Machine-learning estimates, not calculations

F-43m ZnSe(110) on P21/c Pb2O3(100)
functional: surrogate r²SCAN+rVV10
work of separation W<sub>sep</sub>: 0.81 J/m²

PrOI(001) on top of ZnCr<sub>2</sub>O<sub>4</sub>(100)
functional: surrogate r²SCAN+rVV10
work of separation W<sub>sep</sub>: 0.74 J/m²